Within ML-r²SCAN, glassy (HfO$_{2}$)$_{0.73}$(PbO)$_{0.2}$(SiO$_{2}$)$_{0.07}$ (remark: a learned potential made the glass) is found to have a static k value of 18.8.
Ge/AlAs0.9375Sb0.0625 on Si0.25Ge0.75(001) was studied in ML-HSE06 + SOC (remark: this method failed a lab check), where its ΔE$_{c}$ (AlAs$_{0.9375}$Sb$_{0.0625}$ relative to Ge) equals -0.13 eV.
Within ML-r²SCAN+rVV10, C$_{6}$H$_{5}$FN$_{2}$O$_{2}$ (space group P2$_{1}$/c) is found to have a hole mass of 7.0 m_0.
Within ML-r²SCAN, the ZrSi$_{2}$/GaP(110) metal-semiconductor junction is found to have a specific interface energy γ$_{i}$ of 0.56 J m⁻².